# Machine-learning estimates for possibly hypothetical materials (not calculations)

Compound, Space group, System, Functional, Remark, Result
NbPt2/InAlAs2(001) Schottky junction, -, -, ML-r2SCAN with HSE06 band edges, this method failed a lab check, electron barrier 0.6 eV
Co5SeS4, I-4m2, antisite selenium on the cobalt sublattice, ML-DD-RSH-CAM, further charges may be stable, transition level above valence band (0/-1) 1.7 eV